Machine-learning estimates, not calculations

wurtzite AlN (P63mc), Ge on Al's site next to interstitial Fe
functional: estimated HSE06 hybrid DFT
pairing energy for neutral pair from neutral constituents (positive = bound): 0.84 eV

InGaZnO4 (P2/m), Mg on In's site next to interstitial Li, an ordered alloy
functional: surrogate HSE06 hybrid DFT
remark: shallow levels aren't counted
donor ionization energy (+/0): 2.91 eV